Estimates for ideal, clean interfaces

Calculations on RbAlF4 (001) [P4/mbm] covered by C (110) [Fd-3m] with ML-estimated r²SCAN+rVV10 yield a work of separation per unit area of 0.3 J/m^2.
With ML-estimated r²SCAN+rVV10, we obtain for SnSe (100) [Pnma] covered by RbHoS2 (0001) [R-3m] a work of separation per unit area of 0.2 J/m^2.
Calculations on TaRu (101) [P4/mmm] covered by V6Si5 (011) [Ibam] with ML-estimated r²SCAN+rVV10 yield a work of separation per unit area of 4 J/m^2.
Calculations on TiAlN2 (001) [P4/mmm] [rock salt (100)] covered by FePd (101) [P4/mmm] with ML-estimated r²SCAN+rVV10 yield a work of separation per unit area of 2.4 J/m^2.